# A fitted model's guesses for materials that may not exist

[ML-r2SCAN meta-GGA] Cd2Ga6Ag3Pt4 (P4/mbm): ε″ (interband, 0.75 eV) = 60
[ML-r2SCAN shifted to the HSE06 gap] Ag3Sc3ZrSe8 (R-3m): real part of the refractive index at 589 nm with the electric field perpendicular to c = 3.6
[ML-r2SCAN meta-GGA] Hf3Ti4Fe3IrRu (P4/m): reflectance at 550 nm = 54 %
[ML-r2SCAN+rVV10] Tl3InBi2Br12 (C2/m): electron DOS effective mass = 1.1 mₑ
[ML-r2SCAN meta-GGA] Ca3Si3Ni2O10 (Immm): r²SCAN bandgap excluding SOC = 1.1 eV
[ML-r2SCAN meta-GGA] Nd2AgAu4Al3 (P-4m2): θ_D = 192 K
[ML-r2SCAN meta-GGA] Ca3MgHf2As6 (C2/m): resistivity–mean free path product (ρλ) = 29 ×10⁻¹⁶ Ω m²
[ML-r2SCAN meta-GGA] V2CrSiNiAlB4 (Pmm2): density = 5.5 g/cm3
[ML-r2SCAN meta-GGA] MnAgAu4 (P4/mmm): ε″ (interband, 0.5 eV) = 74
[ML-r2SCAN meta-GGA] K2Sb4O7 (C2/c), at 300 K: coherences' conductivity κ_C as a percentage of total lattice thermal conductivity = 30
[ML-r2SCAN meta-GGA] Ca4V2Sn5 (P2/m): Fermi velocity v_F (rms) = 3.8 ×10⁵ m/s
[ML-r2SCAN+rVV10] LiTl3Gd2Se6 (C2/m): magnetization = 0.01 T
[ML-r2SCAN+U] K6FeO4 (P42/nmc): m_e* in the ab plane = 0.6 mₑ
[ML-r2SCAN meta-GGA] SrCuAuSeS2 (Cmcm): polaron effective mass m_p* (holes) = 1.2 mₑ
[ML-r2SCAN+rVV10] K2ZrI5Br (I4mm): electron mass parallel to the c-axis = 2.0 mₑ
[ML-HSE06 hybrid DFT] ZnSi2O5 (P21), (100) surface, from the bulk band edges: conduction band minimum below the vacuum level = 2.4 eV
[ML-r2SCAN meta-GGA] Gd4Y2Zn9Ir3 (R3m): K/μ = 2.3
[ML-r2SCAN+rVV10] hexagonal Ti(10-10) on a hexagonal MoC(10-10) substrate: contact potential difference (CPD) = -1.4 eV
[ML-r2SCAN meta-GGA] In14Fe3Ge9 (P6/mmm): ε″ (interband, 1.25 eV) = 56
[ML-HSE06+SOC] GaSb0.5As0.5/Zn0.75Hg0.25Te heterostructure, pseudomorphic on AlAs0.375Sb0.625(001): estimated bandgap of the first layer = 0.53 eV
[ML-DD-r2SCANH with spin-orbit coupling] Sr2Zn3H10 (R3m): DD-r²SCANH direct–fundamental gap difference E_g,dir − E_g = 0.32 eV
[ML-r2SCAN meta-GGA] MoFe2Ru9 (P4/mmm): resistivity–mean free path product (ρλ) = 10 ×10⁻¹⁶ Ω m²
[ML-r2SCAN meta-GGA] Ca5Al4 (C2/m): ratio of absorption cross-section to particle volume for a small sphere suspended in water at wavelengths of 700 to 1350 nm = 6.1 μm²/μm³
[ML-r2SCAN shifted to the HSE06 gap] PrY5N6 (C2/m): optical absorption coefficient for vertical transitions at a wavelength of 589 nm = 19 per μm
[ML-r2SCAN+rVV10] Sr3MoPbS6 (R32): upper limit of the phonon spectrum = 354 cm^-1
[ML-r2SCAN+rVV10 shifted to the HSE06 gap] Cs2RbLi3Th3Te9 (P1): long-wavelength refractive-index anisotropy = 0.14
[ML-r2SCAN+rVV10] orthorhombic Ti6Ge5(010) on a cubic MgAg(110) substrate: contact potential difference (CPD) = 0.0 eV
[ML-r2SCAN meta-GGA] ZnPt9In2 (P4/mmm): atomic volume = 16 Å³ per atom
[ML-r2SCAN meta-GGA] LiOsO3N (Pnma): modulus of hydrostatic compression = 39 GPa
[ML-r2SCAN meta-GGA] NaCu3Ge4O12 (Im-3): energy advantage of parallel spin alignment over the best alternative arrangement = -1 meV per magnetic atom
[ML-r2SCAN+rVV10 shifted to the HSE06 gap] Tl2YAcSe4 (P2/m): index of refraction at 589 nm = 2.9
[ML-r2SCAN+rVV10] marcasite-type NiSb2(101) on a cubic PtAl(100) substrate: contact potential difference (CPD) = 0.1 eV